| Crystal | Theory | Remark | Work of separation [J/m²] |
|---|---|---|---|
| monoclinic tantalum ditelluride (20-1) on an orthorhombic ruthenium diarsenide (010) substrate | ML-r2SCAN+rVV10 | this method failed a lab check | 0.5 |